Surrogate-model predictions

ML-r2SCAN predicts that Mo in interstitial configuration, q = +6 in TiO2 (space group I41/amd) (anatase) has a migration barrier of 2.3 eV.
ML-HSE06 predicts that Ca_B + V_B complex in charge state -4 in cubic BN has a hopping barrier for long-range diffusion of 3.53 eV.
ML-estimated HSE06 gives interstitial Al atoms carrying total charge +3 in ZrO2 (monoclinic) a migration barrier of 2.22 eV.
estimated r2SCAN predicts that N on interstitial sites [+5] in β-Ga2O3 has an energy barrier for diffusion (excluding formation) of 1.65 eV.
ML-estimated r2SCAN gives mobile interstitial Br with charge +3 in Al2O3 (θ-phase) a diffusion barrier of 0.99 eV.
surrogate r2SCAN gives interstitial Bi [+1] in SiO2 (α-quartz) a hopping barrier for long-range diffusion of 0.56 eV.
ML-estimated r2SCAN predicts that interstitially diffusing W with charge 0 in bixbyite Sc2O3 has a rate-limiting migration barrier of 2.3 eV.
surrogate r2SCAN predicts that Ge on interstitial sites [-2] in ZnSe (zinc-blende) has a migration barrier of 0.94 eV.
surrogate r2SCAN predicts that the +2 state of Co(i) in CdTe (zinc-blende) has a kinetic barrier to long-range diffusion of 0.43 eV.
ML-predicted HSE06 predicts that Re migration by the vacancy mechanism in GaAs (space group F-43m) (zinc-blende, on Ga's site, paired with a vacancy of Ga, charge +1) has a migration enthalpy of 2.44 eV.
ML-HSE06 predicts that Mn in interstitial configuration in the 0 charge state in zinc-blende ZnTe has a migration energy of 0.49 eV.
estimated r2SCAN gives In(i) in charge state +3 in Si (diamond-cubic) a migration barrier of 1.22 eV.
surrogate HSE06 predicts that Lu on the Y site paired with a Y vacancy in the -3 charge state in bixbyite Y2O3 has a migration barrier of 2.89 eV.
surrogate r2SCAN predicts that Sc_C bound to a nearest-neighbour C vacancy carrying total charge +3 in SiC (space group F-43m) (3C) has a migration barrier of 5.6 eV.
ML-HSE06 predicts that interstitial Mo with charge +3 in cuprite Cu2O has a migration energy of 1.05 eV.
estimated HSE06 gives Ru_int^+1 in BeO (wurtzite) a long-range migration barrier of 1.37 eV.
ML-predicted r2SCAN gives Pt_i [0] in BAs (zinc-blende) an energy barrier for diffusion (excluding formation) of 1.21 eV.
ML-predicted r2SCAN predicts that the Ga_Ni-V_Ni pair in NiSi2 (space group Fm-3m) (fluorite-type) has a migration barrier of 3.45 eV.
ML-r2SCAN predicts that the Be_Ca–V_Ca complex in charge state -2 in CaF2 (fluorite-type) has a diffusion barrier of 1.36 eV.
ML-predicted r2SCAN gives Zn-site As with an adjacent Zn vacancy, q = +1 in ZnO (wurtzite) a migration barrier of 2.14 eV.
estimated r2SCAN predicts that the +2 state of C on O moving with a neighbouring V_O in HfO2 (monoclinic) has a rate-limiting migration barrier of 2.36 eV.
ML-r2SCAN gives As migration by the interstitial mechanism in GeO2 (space group P42/mnm) (rutile, charge +5) a migration barrier of 1.34 eV.
estimated r2SCAN gives Ta_int in charge state +2 in WSe2 (space group P63/mmc) (bulk 2H) a migration barrier of 1.74 eV.
ML-estimated HSE06 gives migration of interstitial hafnium in LaAlO3 (space group R-3c) (rhombohedral, charge +4) a migration barrier of 2.79 eV.